Estimates, from a fitted model

For each compound: ML-estimated a lattice parameter [Å]; ML-estimated thermal conductivity [W/(cm K)]
Hf5Ga1.32Sn1.68 [P63/mcm]: 8.21 0.075
P0.08Pt0.92 [Fm-3m]: 7.14 0.274